# Values estimated by a neural network for possibly hypothetical materials (not simulated directly)

Formula	Space group	Functional	Total (electronic + ionic) dielectric constant
CuMgMn3O8	C2/m, No. 12	ML-r2SCAN+U and HSE06	11.7